Surrogate-model predictions

La on In's site next to interstitial H in CuAu-I ordered InGaAs2 in P-4m2 (an ordered alloy) was studied in ML-DFT-HSE06, where its binding energy Eb (positive if bound) for n-type limit, EF = Ec equals 0.22 eV.

Within ML-estimated DFT-HSE06, the tin–zirconium complex (SnHf–ZrHf) in ferroelectric orthorhombic HfO2 is found to have a binding energy Eb (positive if bound) for (Sn_{Hf}-Zr_{Hf})′′ from Sn_{Hf}′′ + Zr_{Hf}× of 0.07 eV.

Within surrogate DFT-HSE06, the titanium–lithium complex (Ti_{Zn}–Li_{i}) in ZnSe is found to have a binding energy Eb (positive if bound) for neutral defects of 0.16 eV.

Within ML-DFT-HSE06, Sb on Si's site next to interstitial Mn in diamond cubic Si in Fd-3m is found to have a binding energy Eb (positive if bound) for n-type limit, EF = Ec of 0.2 eV.